| Formula | Method | Remark | Result |
|---|---|---|---|
| amorphous Ca0.56Si0.44O0.88N0.38 | ML-r2SCAN with HSE06's shift | a learned potential made the glass; this method failed a lab check | estimated Tauc gap 4.66 eV |
| hafnium oxide with a largely disordered Zr3Rh metal gate, with 7 interfacial O atoms per nm² | ML-r2SCAN | a learned potential made the glass; this method failed a lab check | effective work function 3.53 eV |